Estimates from a network trained on simulations for known or invented materials (not first-principles results).

When the interface between largely disordered Al3Si and a-Al2O3, interfacial oxygen 7 nm⁻² is calculated with ML-DFT-r2SCAN (remark: a learned potential made the glass; this method failed a lab check), the effective metal work function is 3.50 eV.
We ran ML-DFT-r2SCAN on CaLa3Sc2As8Pd2 (P3) and found that its free-carrier plasma frequency is 2.87 eV.
When the monoclinic O6Sc3Tm (101) surface (P2_1/m, no. 11) is calculated with ML-BEEF-vdW, on RPBE's structures, the BEEF-vdW nitrogen adsorption energy E_ads is 1.99 eV.
We ran ML-r²SCAN+D4 on the (0001) surface of Y2Bi2As2Se3 (P-3m1) and found that its IP is 6.12 eV.